Estimates from a network trained on simulations for possibly hypothetical materials (not simulated directly):

| Formula | Symmetry | System | Functional | Remark | Result |
|---|---|---|---|---|---|
| rock-salt LiF(100)/cubic Ca₃BiN(110) heterojunction | - | - | ML-r²SCAN+rVV10 with HSE06 band edges | - | VBO (LiF relative to Ca₃BiN) -7.25 eV |
| FeGaInN₃ | #5 | - | ML-r²SCANh | without LO-TO splitting | ω_max(Γ) 700 cm-1 |
| Ta₂Hf₂Cu₃O₁₂ | #201 | (110) surface, from the bulk band edges | ML-HSE06 | - | IP 7.89 eV |
| glassy ZnO-BaO-In₂O₃-Ga₂O₃ (molar ratio 47.1:35.3:12.9:4.7) | - | - | ML-r2SCAN | a learned potential made the glass | zero-frequency dielectric constant 14.0 |